crystal  space group  method  result
K6Sr2Bi12O25  C2/m, #12  ML-r2SCAN  electronic contribution to the dielectric constant from r2SCAN 4.92
Sr2ZrHfO6  P21/c, #14  ML-r2SCAN  high-frequency dielectric constant 4.17
KNaGe2H7  P63/m, #176  ML-r2SCAN  electronic contribution to the dielectric constant from r2SCAN 3.10
LiUMn2Cl6  R-3  ML-r2SCAN  electronic contribution to the dielectric constant from r2SCAN 3.50
LiIn7Nb8F48  Pmc21, #26  ML-r2SCAN  high-frequency dielectric constant 2.60
BaSrZr2S6  P21, #4  ML-r2SCAN  electronic contribution to the dielectric constant from r2SCAN 7.60
MgZrMnGeO6  P42mc, #105  ML-r2SCAN+U and HSE06  high-frequency dielectric constant 3.93
Sr3Lu4O9  R3, #146  ML-r2SCAN  high-frequency dielectric constant 3.75